Approximate values from a learned model (not calculations):

With ML-r2SCAN+rVV10, we obtain for Mg2HgS3 (space group Cmc21) (temperature: 300) a directionally averaged lattice thermal conductivity κ$_l$ at room temperature for a monoisotopic composition (Peierls–Boltzmann equation, r2SCAN) of 2.15 W/m-K.

Calculations on Sn$_2$Ti$_2$Bi$_4$SrO$_{15}$ (space group P-1, triclinic) (temperature: 300) with ML-r2SCAN yield a directionally averaged lattice thermal conductivity κ$_l$ at room temperature for a monoisotopic composition (Peierls–Boltzmann equation, r2SCAN) of 1.44 W/m-K.

With ML-r2SCAN, we obtain for kesterite SnCdAg$_2$S$_4$ (temperature: 300) a directionally averaged lattice thermal conductivity κ$_l$ at room temperature for a monoisotopic composition (Peierls–Boltzmann equation, r2SCAN) of 0.59 W/m-K.

With ML-r2SCAN, we obtain for FeAl2S4 (space group I-42m) (at 300 K) a phonon thermal conductivity of the isotopically pure crystal of 15.3 W/m-K.

With ML-r2SCAN+rVV10, we obtain for BeRbAs (space group C2/m, monoclinic) (temperature: 300 K) a phonon thermal conductivity of the isotopically pure crystal of 4.2 W/m-K.

Calculations on CrScS$_3$ (space group Pnma, orthorhombic) (temperature: 300 K) with ML-r2SCAN+rVV10 yield a phonon thermal conductivity of the isotopically pure crystal of 4.9 W/m-K.

Calculations on CsScUS5 (space group Cmcm) (at 300 K) with ML-r2SCAN+rVV10 yield a phonon thermal conductivity of the isotopically pure crystal of 1.86 W/m-K.

Calculations on FeLi$_2$O$_4$ (space group P2$_1$/c, monoclinic) (temperature: 300 K) with ML-r2SCAN+U yield a phonon thermal conductivity of the isotopically pure crystal of 2.58 W/m-K.

Calculations on Pa$_2$La$_3$AsO$_{12}$ (space group P2$_1$/c, monoclinic) (temperature: 300 K) with ML-r2SCAN yield a phonon thermal conductivity of the isotopically pure crystal of 2.39 W/m-K.

With ML-r2SCAN+U, we obtain for NiCo2O6 (space group C2/m) (at 300 K) a phonon thermal conductivity of the isotopically pure crystal of 129 W/m-K.

With ML-r2SCAN, we obtain for PrPtF7 (space group P1) (at 300 K) a phonon thermal conductivity of the isotopically pure crystal of 1.25 W/m-K.

With ML-r2SCAN, we obtain for K2MgSnTe4 (space group I-42m) a directionally averaged lattice thermal conductivity κ$_l$ at room temperature for a monoisotopic composition (Peierls–Boltzmann equation, r2SCAN) of 1.15 W/m-K.